Rough figures, taken from calculations and perturbed at random

According to approximate HSE06, the Ca_Hf-H_i complex in monoclinic HfO2 (remark: the host may rearrange around Ca_Hf(0)) has a binding energy (positive if they attract) (between neutral defects) of 4.34 eV.